# A fitted model's guesses for known or invented materials

Formula, Theory, Remark, Result
InGaP (In content 56.25%)/In0.5625Al0.4375As0.875Sb0.125 on GaAs(001), ML-HSE06 + spin-orbit coupling, this method failed a lab check, CBO (In0.5625Al0.4375As0.875Sb0.125 − In0.5625Ga0.4375P) -0.12 eV
Al0.125Ga0.875Sb/InP on InP(001), ML-HSE06 + spin-orbit coupling, this method failed a lab check, CBO (InP − Al0.125Ga0.875Sb) -0.56 eV
InAlN (In content 25%)/InGaN (In content 37.5%) on In0.375Ga0.625N(0001), ML-HSE06 + spin-orbit coupling, this method failed a lab check, CBO (In0.375Ga0.625N − In0.25Al0.75N) -0.96 eV
ZnMgSe (Zn content 75%)/Si on Ge(001), ML-HSE06 + spin-orbit coupling, this method failed a lab check, CBO (Si − Zn0.75Mg0.25Se) -0.67 eV
AlAsP (P content 6.25%)/In0.5Al0.375Ga0.125P on GaAs(001), ML-HSE06 + spin-orbit coupling, this method failed a lab check, CBO (In0.5Al0.375Ga0.125P − AlAs0.9375P0.0625) 0.10 eV
InAs0.6875P0.3125/In0.5Al0.5As0.5Sb0.5 on InAs(001), ML-HSE06 + spin-orbit coupling, this method failed a lab check, CBO (In0.5Al0.5As0.5Sb0.5 − InAs0.6875P0.3125) 0.76 eV
Sn/MgSSe (Se content 18.75%) on GaP(110), ML-HSE06 + spin-orbit coupling, this method failed a lab check, CBO (MgS0.8125Se0.1875 − Sn) 0.65 eV
In0.5625Al0.4375As0.9375P0.0625/AlAs0.3125P0.625Sb0.0625 on InP(110), ML-HSE06 + spin-orbit coupling, this method failed a lab check, CBO (AlAs0.3125P0.625Sb0.0625 − In0.5625Al0.4375As0.9375P0.0625) -0.04 eV
InGaP (In content 93.75%)/In0.1875Ga0.8125As0.0625P0.9375 on GaAs(001), ML-HSE06 + spin-orbit coupling, this method failed a lab check, CBO (In0.1875Ga0.8125As0.0625P0.9375 − In0.9375Ga0.0625P) 0.37 eV
SiSn (Sn content 6.25%)/SiGe (Ge content 90.625%) on Si(001), ML-HSE06 + spin-orbit coupling, this method failed a lab check, CBO (Si0.09375Ge0.90625 − Si0.9375Sn0.0625) 0.37 eV
In0.375Ga0.625As0.8125Sb0.1875/In0.3125Al0.6875As on InP(001), ML-HSE06 + spin-orbit coupling, this method failed a lab check, CBO (In0.3125Al0.6875As − In0.375Ga0.625As0.8125Sb0.1875) 0.71 eV
Hg0.1875Zn0.3125Cd0.5S/In0.375Al0.25Ga0.375As0.25Sb0.75 on In0.25Al0.75As(001), ML-HSE06 + spin-orbit coupling, this method failed a lab check, CBO (In0.375Al0.25Ga0.375As0.25Sb0.75 − Hg0.1875Zn0.3125Cd0.5S) 0.63 eV
InAs/HgCdS (Hg content 62.5%) on InP(110), ML-HSE06 + spin-orbit coupling, this method failed a lab check, CBO (Hg0.625Cd0.375S − InAs) -0.36 eV
MgS0.875Te0.125/Al0.4375Ga0.5625As on GaAs(110), ML-HSE06 + spin-orbit coupling, this method failed a lab check, CBO (Al0.4375Ga0.5625As − MgS0.875Te0.125) -0.02 eV
InP/In0.25Al0.4375Ga0.3125As0.25P0.3125Sb0.4375 on InP(110), ML-HSE06 + spin-orbit coupling, this method failed a lab check, CBO (In0.25Al0.4375Ga0.3125As0.25P0.3125Sb0.4375 − InP) 0.56 eV
InGaSb (In content 50%)/In0.9375Al0.0625As0.875Sb0.125 on InAs(001), ML-HSE06 + spin-orbit coupling, this method failed a lab check, CBO (In0.9375Al0.0625As0.875Sb0.125 − In0.5Ga0.5Sb) -0.72 eV
InP/GaP on InP(001), ML-HSE06 + spin-orbit coupling, this method failed a lab check, CBO (GaP − InP) 0.01 eV
In0.1875Al0.125Ga0.6875As0.8125P0.1875/AlPSb (Sb content 18.75%) on GaAs(001), ML-HSE06 + spin-orbit coupling, this method failed a lab check, CBO (AlP0.8125Sb0.1875 − In0.1875Al0.125Ga0.6875As0.8125P0.1875) -0.24 eV
In0.25Ga0.75As0.0625P0.9375/In0.5625Ga0.4375As0.1875P0.8125 on GaP(110), ML-HSE06 + spin-orbit coupling, this method failed a lab check, CBO (In0.5625Ga0.4375As0.1875P0.8125 − In0.25Ga0.75As0.0625P0.9375) -0.24 eV
InP/AlSb on AlSb(110), ML-HSE06 + spin-orbit coupling, this method failed a lab check, CBO (AlSb − InP) 1.27 eV
GaN/In0.1875Al0.4375Ga0.375N on ZnO(0001), ML-HSE06 + spin-orbit coupling, this method failed a lab check, CBO (In0.1875Al0.4375Ga0.375N − GaN) 0.02 eV
InP/Zn0.625Mg0.375Se on In0.25Ga0.75As(110), ML-HSE06 + spin-orbit coupling, this method failed a lab check, CBO (Zn0.625Mg0.375Se − InP) 0.31 eV
InAlP (In content 56.25%)/InAlAs (In content 12.5%) on AlP(001), ML-HSE06 + spin-orbit coupling, this method failed a lab check, CBO (In0.125Al0.875As − In0.5625Al0.4375P) -0.07 eV
SiGe (Ge content 81.25%)/Hg0.1875Zn0.4375Mg0.375Se on GaAs(110), ML-HSE06 + spin-orbit coupling, this method failed a lab check, CBO (Hg0.1875Zn0.4375Mg0.375Se − Si0.1875Ge0.8125) -0.17 eV